ML estimates for possibly hypothetical materials.

K substituting for Ba in V₂BaTeO₈ in P2₁/c was studied in ML-hybrid DFT (HSE06) (remark: further charges may be stable), where its charge-state transition level (+/0) referenced to the VBM equals 0.4 eV.
S on Cd's site in MgCd4S5 in I-4m2 was studied in ML-hybrid DFT (HSE06) (remark: further charges may be stable), where its charge-state transition level (+/0) referenced to the VBM equals 0.8 eV.
O vacancy in Cu3Ga14O24 in Cm was studied in ML-hybrid DFT (HSE06) (remark: further charges may be stable), where its charge-state transition level (+/0) referenced to the VBM equals 2.2 eV.
Within ML-r2SCAN with HSE06 band edges, Co substituting for Cu in AlGaCu₂O₄ in P3̄m1 (remark: further charges may be stable) is found to have a charge-state transition level (+/0) referenced to the VBM of 1.0 eV.
Within ML-r2SCAN+rVV10 with HSE06 band edges, I substituting for Se in indium monoselenide in P6₃/mmc (remark: further charges may be stable) is found to have a charge-state transition level (+/0) referenced to the VBM of 1.2 eV.
Within ML-hybrid DFT (HSE06), S vacancy in MgCdS2 in I-42d (remark: further charges may be stable) is found to have a charge-state transition level (+/0) referenced to the VBM of 1.7 eV.
Within ML-r2SCAN with HSE06 band edges, O substituting for P in platinum diphosphide in Pa3̄ (remark: further charges may be stable) is found to have a charge-state transition level (+/0) referenced to the VBM of 0.8 eV.
Within ML-r2SCAN with HSE06 band edges, a Hf antisite on the Ba site in BaHfAl₂O₆ in R3̄c (remark: further charges may be stable) is found to have a charge-state transition level (+/0) referenced to the VBM of 4.9 eV.
Si substituting for Ga in Ga₂InAs₃ in Cc was studied in ML-hybrid DFT (HSE06) (remark: further charges may be stable), where its charge-state transition level (+/0) referenced to the VBM equals 1.0 eV.
Within ML-hybrid DFT (HSE06), C on H's site in C12H22N4O2 in Fdd2 (remark: further charges may be stable) is found to have a charge-state transition level (+/0) referenced to the VBM of 1.8 eV.
Within ML-r2SCAN with HSE06 band edges, Sr substituting for Ba in barium oxide in P6₃/mmc (remark: further charges may be stable) is found to have a charge-state transition level (+/0) referenced to the VBM of 0.2 eV.
Within ML-r2SCAN with HSE06 band edges, a Co antisite on the Sr site in Co₄Cu₂Sr₉O₁₄ in C2/m (remark: further charges may be stable) is found to have a charge-state transition level (+/0) referenced to the VBM of 1.0 eV.
Within ML-hybrid DFT (HSE06), a native N interstitial in ZnMg₂N₂ in I4/mmm (remark: further charges may be stable) is found to have a charge-state transition level (+/0) referenced to the VBM of 0.5 eV.
Within ML-r2SCAN with HSE06 band edges, Cr substituting for Li in lithium orthothioborate in Pnma (remark: further charges may be stable) is found to have a charge-state transition level (+/0) referenced to the VBM of 2.3 eV.
Within ML-hybrid DFT (HSE06), O substituting for F in iron(III) fluoride in P4/nmm (remark: further charges may be stable) is found to have a charge-state transition level (+/0) referenced to the VBM of 1.3 eV.
Nb substituting for Ti in barium tetratitanate in Pmmn was studied in ML-DD-RSH-CAM (remark: further charges may be stable), where its charge-state transition level (+/0) referenced to the VBM equals 4.5 eV.
Within ML-r2SCAN with HSE06 band edges, O vacancy in CaSrZn2O2Se2 in P3m1 (remark: further charges may be stable) is found to have a charge-state transition level (+/0) referenced to the VBM of 1.7 eV.
The Mo vacancy in MoHf₇O₁₆ in P1 was studied in ML-hybrid DFT (HSE06) (remark: further charges may be stable), where its charge-state transition level (+/0) referenced to the VBM equals 0.9 eV.
Mg on Al's site in Al2SiTe in I-42d was studied in ML-hybrid DFT (HSE06) (remark: further charges may be stable), where its charge-state transition level (+/0) referenced to the VBM equals 0.2 eV.
Al substituting for Zn in ZnCdS₂ in Pmc2₁ was studied in ML-r2SCAN with HSE06 band edges (remark: further charges may be stable), where its charge-state transition level (+/0) referenced to the VBM equals 2.6 eV.
Within ML-hybrid DFT (HSE06), an interstitial H atom in PtSi₃As₂ in P1 (remark: further charges may be stable) is found to have a charge-state transition level (+/0) referenced to the VBM of 0.7 eV.
Au substituting for Y in yttrium niobate in I4₁/a was studied in ML-hybrid DFT (HSE06) (remark: further charges may be stable), where its charge-state transition level (+/0) referenced to the VBM equals 1.2 eV.
P substituting for O in Zn₁₄Sr₇As₂O₂₄ in Imm2 was studied in ML-r2SCAN with HSE06 band edges (remark: further charges may be stable), where its charge-state transition level (+/0) referenced to the VBM equals 1.1 eV.
The Ti vacancy in TiCd₂SiP₄ in I4̄ was studied in ML-r2SCAN with HSE06 band edges (remark: further charges may be stable), where its charge-state transition level (+/0) referenced to the VBM equals 0.8 eV.
Bi on O's site in SnB2O5 in P21/c was studied in ML-hybrid DFT (HSE06) (remark: further charges may be stable), where its charge-state transition level (+/0) referenced to the VBM equals 3.2 eV.
Y on Cd's site in Cd2MgO3 in Imm2 was studied in ML-hybrid DFT (HSE06) (remark: further charges may be stable), where its charge-state transition level (+/0) referenced to the VBM equals 1.9 eV.
Ge substituting for Al in alpha-zinc thioaluminate was studied in ML-r2SCAN with HSE06 band edges (remark: further charges may be stable), where its charge-state transition level (+/0) referenced to the VBM equals 2.1 eV.
Si on Nb's site in AlNb3O9 in C2/c was studied in ML-hybrid DFT (HSE06) (remark: further charges may be stable), where its charge-state transition level (+/0) referenced to the VBM equals 0.8 eV.
Within ML-hybrid DFT (HSE06), the vanadium vacancy in scandium vanadate in Cmcm (remark: further charges may be stable) is found to have a charge-state transition level (+/0) referenced to the VBM of 2.2 eV.
A Sb antisite on the Se site in BiSbSe₄ in P1 was studied in ML-hybrid DFT (HSE06) (remark: further charges may be stable), where its charge-state transition level (+/0) referenced to the VBM equals 0.6 eV.
Within ML-DD-RSH-CAM, the O vacancy in PbBa₄O₅ in I4 (remark: further charges may be stable) is found to have a charge-state transition level (+/0) referenced to the VBM of 3.5 eV.
O on Cl's site in YBi2O4Cl in P4/mmm was studied in ML-hybrid DFT (HSE06) (remark: further charges may be stable), where its charge-state transition level (+/0) referenced to the VBM equals 0.8 eV.